formula & space group & system & functional & remark & result \\
\hline
LiRaN & Pnma, No. 62 & - & ML-r2SCAN & - & shear modulus 14.3 GPa \\
BaNiO₃(10-10) covered by WC(10-11) & - & - & ML-r2SCAN+rVV10 with HSE06 band edges & this method failed a lab check & electron injection barrier 0.48 eV \\
ZnO(11$\bar{2}$0) [P6$_{3}$mc]/AgCl(100) [Fm$\bar{3}$m] junction & - & - & ML-r2SCAN+rVV10 with HSE06 band edges & - & VBM of the film relative to the substrate -0.54 eV \\
ordered MgSe$_{0.5}$S$_{0.5}$ & I$\bar{4}$2d, No. 122 & at 300 kelvin & ML-r2SCAN+rVV10 & - & κ$_{L}$ (isotopically pure) 15.0 W m-1 K-1 \\
AgCdAlTe3 & I-42d & (001) surface & ML-r2SCAN+rVV10 & - & IP 5.40 eV \\
monoclinic double perovskite Sr$_{2}$HoSbO$_{6}$ & - & - & ML-r2SCAN & - & effective mass of a hole (m*$_{h}$) 4.5 m0 \\
glassy Hf–Ta–Ti–O (17.5 at.% Hf, 9.5 at.% Ta, 4.8 at.% Ti and 68.3 at.% O) & - & - & ML-r2SCAN with HSE06's shift & a learned potential made the glass; this method failed a lab check & predicted Tauc gap energy E$_{T}$ 4.44 eV \\
crystalline Os$_{3}$Tc/amorphous HfO$_{2}$, with 4.5 O/nm² at the interface & - & - & ML-r2SCAN & a learned potential made the glass & work of adhesion W$_{ad}$ for rigid separation 1.97 J/m^2 \\
FeZnCa$_{2}$Pd & P4/mmm, No. 123 & - & ML-r2SCAN & - & predicted energy band gap 0.00 eV \\
LiCu$_{3}$Zr$_{2}$O$_{6}$ & R$\bar{3}$m, No. 166 & - & ML-r2SCAN & - & isotopically pure average lattice thermal conductivity at room temperature (r2SCAN, BTE) 4.6 W m-1 K-1 \\
InSbOs$_{2}$ & Fm$\bar{3}$m, No. 225 & - & ML-r2SCAN & - & E$_{form}$ 0.26 eV/atom \\
Ge2BrF3 & P213 & (100) surface & ML-r2SCAN & - & IP 6.84 eV \\